Crystal, Space group, Theory, Remark, Result
Ti4GaSe8, R-3m, ML-DFT (r2SCAN), -, plasma energy ħω_p 1.8 eV
amorphous Ni54Si46 oxide, -, ML-r2SCAN+rVV10, a learned potential made the glass, ΔEf -2.4 eV/atom